Machine-learning estimates, not calculations

According to ML-HSE06, the interstitial Mo atom in the +4 charge state in monoclinic ZrO2 has a hopping barrier for long-range diffusion of 2.21 eV.
At the ML-estimated HSE06 level, Zr replacing an Al atom beside Sb substituting for Al in corundum (Al2O3) shows a binding energy (positive if they attract) (Fermi level at the conduction band's bottom) of 1.23 eV.